Values estimated by a neural network for known or invented materials:

When the InxGa1−xAs (x = 0.0625)/magnesium sulfide heterojunction, (110) orientation, at the in-plane lattice constant of In0.75Ga0.25P is calculated with ML-HSE06+SOC (remark: this method failed a lab check), the CBO (MgS − In0.0625Ga0.9375As) is 0.85 eV.
We ran ML-HSE06 hybrid DFT on Co3O6Sb (space group No. 73) and found that its E_form is -1.34 eV atom⁻¹.
We ran ML-GGA-PBEsol on a neutral missing Ga atom in calcium gallium arsenide Ca2GaAs (space group No. 63) (Ga-rich) and found that its formation enthalpy is 1.38 eV.
We ran ML-r2SCAN meta-GGA on amorphous As16Ge41S22Pb21 (remark: a learned potential made the glass) and found that its DC dielectric constant is 27.0.
We ran an ML model of a learned potential on amorphous SiO2–MgO (76 mol% SiO2, 24 mol% MgO) and found that its mass density ρm is 2.33 g/cm^3.
When the (110) surface of La6AlFe9Ir (space group Pm-3m) is calculated with an ML model of the study of adsorption in HSE06 (starting from r2SCAN's structures), the E_ads of CO (HSE06) is -2.53 eV.
When the cubic vanadium nitride (100)/monoclinic magnesium metavanadate (001) interface is calculated with ML-r2SCAN+rVV10 (remark: this method failed a lab check), the W_sep is 1.31 J/m2.
When Mg5Sn4MoPd2 (space group P21/m) is calculated with ML-r2SCAN meta-GGA, the plasma frequency ωp is 3.46 eV.
We ran ML-r2SCAN meta-GGA on strontium selenite (space group No. 2) and found that its E_form is -2.03 eV atom⁻¹.
When the anti-ThCr2Si2-type La2BiO2 (101)/NbSb (10-10) (P6_3/mmc) interface is calculated with ML-r2SCAN+rVV10 (remark: this method failed a lab check), the W_sep is 0.89 J/m2.
We ran ML-r2SCAN meta-GGA on the calcium gallium nitride Ca3GaN (space group No. 13) and found that its intrinsic resistivity at 300 K is 70 μΩ cm.
We ran ML-r2SCAN meta-GGA on a (001)-oriented surface of Y2Ni2In intermetallic (space group No. 65) and found that its vacuum work function is 3.24 eV.
We ran ML-r2SCAN meta-GGA on YMnCo2Rh2 intermetallic (space group No. 187) and found that its elastic shear modulus is 50 GPa.
We ran ML-r2SCAN with HSE06's shift on amorphous Cu59Nb41 oxide (remark: a learned potential made the glass; this method failed a lab check) and found that its predicted band gap energy by the Tauc method is 3.74 eV.
We ran ML-r2SCAN meta-GGA on the c-BN (110)–europium disilicide interface and found that its interfacial energy σ is 2.99 J/m2.
When the Y–As exchange defect in yttrium arsenide Y3As4 (space group No. 220) (charge: 0) is calculated with ML-r2SCAN+rVV10, the defect formation energy E_form of a closely spaced antisite pair is 5.16 eV.
We ran ML-r2SCAN meta-GGA on Co5Ir2Pd8 intermetallic (space group No. 87) and found that its predicted E_gap is 0.00 eV.
When Si0.6875Ge0.3125/Si0.96875Sn0.03125 on Ge(110) is calculated with ML-HSE06+SOC (remark: this method failed a lab check), the VBO (Si0.6875Ge0.3125 − Si0.96875Sn0.03125) is 0.11 eV.
We ran ML-r2SCAN meta-GGA on Sr2In3Zn (space group Pmm2) and found that its incompressibility is 38.5 GPa.
When P in Ni at 550 K is calculated with ML-r2SCAN meta-GGA, the ΔG_seg at grain boundaries is -1.05 eV.
We ran ML-r2SCAN with HSE06's shift on amorphous Sb50Te13Se20S17 (at.%) (remark: a learned potential made the glass; this method failed a lab check) and found that its predicted band gap energy by the Tauc method is 0.76 eV.
When Cu3Ga3IrLa3Zn2 (space group No. 11) is calculated with ML-r2SCAN meta-GGA, the plasma frequency ωp is 3.13 eV.
We ran ML-HSE06+SOC on the InxAl1−xSb (x = 0.25)/InxGa1−xSb (x = 0.4375) heterojunction, (001) orientation, at the in-plane lattice constant of In0.125Al0.875Sb (remark: this method failed a lab check) and found that its VBO (In0.25Al0.75Sb − In0.4375Ga0.5625Sb) is -0.38 eV.
We ran ML-r2SCAN+rVV10 on the platinum (100)/single-layer titanium trisulfide junction and found that its unrelaxed separation energy per unit area is 2.16 J/m2.